Machine-learning estimates, not calculations

## zinc-blende InP [F-43m], Ca on In's site next to Mo on In's site
ML-estimated HSE06 results
binding energy Eb (energy cost of separating the pair) for n-type limit, EF = Ec: 0.11 eV

## θ-Al2O3 [C2/m], As on Al's site next to Nb on Al's site
ML-predicted HSE06 results
binding energy Eb (energy cost of separating the pair) for (As_Al-Nb_Al)′ from As_Al′ + Nb_Al^{×}: 0.76 eV

## gallium(III) antimonide, Br diffusing interstitially, charge state +1
ML-predicted r2SCAN results
migration barrier: 1.03 eV

## α-quartz SiO2 [P3221], Lu on Si's site next to interstitial Cu
ML-estimated HSE06 results
remark: shallow levels aren't counted
(0/+) charge transition level above the VBM: 2.6 eV

## rutile SnO2 [P42/mnm], Be on Sn's site next to Ta on Sn's site
surrogate HSE06 results
binding energy Eb (energy cost of separating the pair) for (Be_Sn-Ta_Sn)^{••} from Be_Sn^{•} + Ta_Sn^{•}: 0.08 eV

## cubic boron nitride [No. 216], Co diffusing interstitially, zinc-blende, charge state +1
estimated r2SCAN results
migration barrier: 1.32 eV

## tetragonal tin(II) oxide, Cr at an interstitial site complexed with K at an interstitial site (Cr_i–K_i)
ML-estimated HSE06 results
binding energy Eb (energy cost of separating the pair) for (Cr_i-K_i)^{•} from Cr_i^{×} + K_i^{•}: 0.24 eV

## germanium, substitutional Bi complexed with vanadium at an interstitial site
ML-HSE06 results
binding energy Eb (energy cost of separating the pair) for (Bi_Ge-vanadium_i)^{••} from Bi_Ge^{•} + vanadium_i^{•}: -0.07 eV

## 4H-SiC [P63mc], Be on Si's site next to K on Si's site
surrogate HSE06 results
binding energy Eb (energy cost of separating the pair) for EF = Ev + Eg/2: 0.77 eV

## B4 ZnO, K atom occupying a Zn lattice site next to a Zn self-interstitial
ML-HSE06 results
binding energy Eb (energy cost of separating the pair) for neutral pair from neutral constituents: 4.26 eV

## elemental silicon, substitutional Sn complexed with vanadium at an interstitial site
ML-HSE06 results
binding energy Eb (energy cost of separating the pair) for (Sn_Si-vanadium_i)^{×} from Sn_Si^{×} + vanadium_i^{×}: 0.12 eV

## m-zirconium oxide, In atom occupying a Zr lattice site complexed with a Se atom occupying an O lattice site (In_Zr–Se_O)
ML-predicted HSE06 results
binding energy Eb (energy cost of separating the pair) for (In_Zr-Se_O)^{•••••} from In_Zr^{•} + Se_O^{••••}: 1.41 eV